Predictions of a model fitted to DFT.

C10H14Sc2Cl4MnN2O4 (space group P-1) | ML-r²SCAN+rVV10 | Debye characteristic temperature from the first moment of the phonon spectrum: 1895 K